Approximate values from a learned model for real and hypothetical materials (not calculations)

With ML-HSE, we obtain for a (1 0 0)-oriented surface of TiN₂O₇ in Pa3̄ (from the bulk band edges) a valence band maximum below the vacuum level of 10.10 eV.